Ge1 O8 Y4 (No. 62), (120) surface plane by ML-r2SCAN meta-GGA -> VBM depth below vacuum 5.66 eV
Ba2 Mg1 O3 (No. 164), (10$\bar{1}$2) surface plane by ML-r2SCAN meta-GGA -> VBM depth below vacuum 3.25 eV
Sn2SiP3 (C2/m), (20-1) surface by ML-r2SCAN+D4 -> VBM depth below vacuum 5.16 eV
Cu3 Se2 Ta1 Te2 (No. 35), (331) surface plane by ML-r2SCAN+rVV10 -> VBM depth below vacuum 4.71 eV
Ba2Zn(AsO4)2 (P21/c), (112) surface by ML-r2SCAN+U -> VBM depth below vacuum 6.60 eV
ordered Mg$_{0.4}$Hg$_{0.2}$Zn$_{0.4}$S (No. 119), (100) surface plane by ML-r2SCAN meta-GGA -> VBM depth below vacuum 6.29 eV
O4 Sr1 W2 (No. 57), (001) surface plane by ML-r2SCAN meta-GGA -> VBM depth below vacuum 2.96 eV
Ba4 O6 Pt1 (No. 167), (11$\bar{2}$0) surface plane by ML-r2SCAN+rVV10 -> VBM depth below vacuum 2.74 eV
As2 Ga4 O9 (No. 165), (0001) surface plane by ML-r2SCAN+U -> VBM depth below vacuum 6.08 eV
Mn1 O4 Zn2 (No. 156), (01$\bar{1}$2) surface plane by ML-r2SCAN+U+rVV10 -> VBM depth below vacuum 6.06 eV
O7 Se2 Tl2 (No. 1), (110) surface plane by ML-r2SCAN meta-GGA -> VBM depth below vacuum 6.88 eV
H4 O8 P2 Rb1 Tl1 (No. 4), (100) surface plane by ML-r2SCAN+rVV10 -> VBM depth below vacuum 6.61 eV
Ga1 O6 Sc3 (No. 36), (110) surface plane by ML-r2SCAN+rVV10 -> VBM depth below vacuum 6.37 eV
In1 Na1 Se2 (No. 33), (100) surface plane by ML-r2SCAN meta-GGA -> VBM depth below vacuum 5.60 eV
Al2 Ba1 Hf2 O8 (No. 14), (102) surface plane by ML-r2SCAN meta-GGA -> VBM depth below vacuum 5.93 eV
Bi1 Co3 K1 O7 (No. 33), (100) surface plane by ML-r2SCAN+U -> VBM depth below vacuum 3.91 eV
TaCN3 (R-3), (10-11) surface by ML-r2SCAN meta-GGA -> VBM depth below vacuum 6.59 eV
CsDySiS4 (P212121), (011) surface by ML-r2SCAN meta-GGA (remark: 4f levels left out) -> VBM depth below vacuum 4.95 eV
Sr$_2$As$_4$O$_{12}$·6H$_2$O (No. 2), (001) surface plane by ML-r2SCAN+rVV10 -> VBM depth below vacuum 7.42 eV
alpha-calcium difluoride, (111) surface plane by ML-r2SCAN meta-GGA -> VBM depth below vacuum 8.53 eV
bixbyite-type bismuth sesquioxide, (111) surface plane by ML-r2SCAN meta-GGA -> VBM depth below vacuum 5.00 eV
As2 H3 Li1 O7 (No. 12), (20$\bar{1}$) surface plane by ML-r2SCAN meta-GGA -> VBM depth below vacuum 8.08 eV
Cu4 Mg4 Ni1 O9 (No. 12), (80$\bar{1}$) surface plane by ML-r2SCAN meta-GGA -> VBM depth below vacuum 4.63 eV
ordered CdSe$_{0.8}$S$_{0.2}$ (No. 119), (114) surface plane by ML-r2SCAN+rVV10 -> VBM depth below vacuum 6.02 eV
copper(II) niobate (No. 14), (10$\bar{1}$) surface plane by ML-r2SCAN meta-GGA -> VBM depth below vacuum 7.06 eV
CaLa2O4 (Pnma), (010) surface by ML-r2SCAN meta-GGA -> VBM depth below vacuum 4.53 eV
Al1 O3 Sc1 (No. 62), (112) surface plane by ML-r2SCAN meta-GGA -> VBM depth below vacuum 6.97 eV
Zn2Sn3Ta2O13 (P-1), (12-1) surface by ML-r2SCAN meta-GGA -> VBM depth below vacuum 7.22 eV
KLaS2 (R-3m), (10-14) surface by ML-r2SCAN+rVV10 -> VBM depth below vacuum 4.96 eV
Cu3 Li1 S6 Si2 Te1 Zn1 (No. 9), (010) surface plane by ML-r2SCAN meta-GGA -> VBM depth below vacuum 5.12 eV
Cs2 Mg1 Sn1 Te4 (No. 121), (110) surface plane by ML-r2SCAN meta-GGA -> VBM depth below vacuum 3.33 eV
Hf3 Lu2 O7 S2 (No. 11), (001) surface plane by ML-r2SCAN meta-GGA -> VBM depth below vacuum 6.90 eV